In what follows, the ML-estimated energy gap of In14.95Mn0.05SnO24 is taken as 3.69 eV. In what follows, the ML-estimated energy gap of Pm4Y12I3Cl9O18 is taken as 4.86 eV.